Machine-learning estimates, not calculations

Crystal & Case & Functional & Result \\
\hline
θ-Al2O3 & Cu atom at an interstitial site in the +2 charge state & estimated r2SCAN & hopping barrier for long-range diffusion 0.34 eV \\
SiO2 & Cu_i with charge -1, α-quartz & estimated HSE06 & diffusion barrier 0.19 eV \\
Si3N4 & -1 state of substitutional I on the N sublattice diffusing with a N vacancy, β-phase & ML-estimated r2SCAN & diffusion barrier 5 eV \\
SiC & +5 state of Ta atom at an interstitial site, 3C & ML-HSE06 & long-range migration barrier 3.29 eV \\
crystalline InGaZnO4, with Ga and Zn ordered in rows & +2 state of interstitial Ca atoms & estimated r2SCAN & rate-limiting migration barrier 1.16 eV \\
zinc-blende CdTe & interstitial W atom, q = +1 & surrogate r2SCAN & hopping barrier for long-range diffusion 0.85 eV \\
rock-salt TiN & vacancy-mediated Br_N (V_N partner) & ML-r2SCAN & rate-limiting migration barrier 3.5 eV \\
TiO2 & F on O moving with a neighbouring V_O, q = +3, anatase & ML-HSE06 & migration barrier 1.19 eV \\